Properties predicted by machine learning (not first-principles results):

Calculations on Rb6SeS2N6 (space group I-4m2, no. 119) with ML-r2SCAN+rVV10 shifted to the HSE06 gap yield a lowest photon energy with direct absorption coefficient α_dir ≥ 10 μm⁻¹ of 3.72 eV.

With ML-r2SCAN+rVV10 shifted to the HSE06 gap, we obtain for CeBaSe3 (space group Pnma, no. 62) a lowest photon energy with direct absorption coefficient α_dir ≥ 10 μm⁻¹ of 1.91 eV.

Calculations on Rb4Cu2BiAs (space group P-6m2) with ML-r2SCAN+rVV10 shifted to the HSE06 gap yield a lowest photon energy with direct absorption coefficient α_dir ≥ 10 μm⁻¹ of 2.08 eV.

With ML-r2SCAN shifted to the HSE06 gap, we obtain for Sr2PbV2O8 (space group R3m) a lowest photon energy with direct absorption coefficient α_dir ≥ 10 μm⁻¹ of 4.90 eV.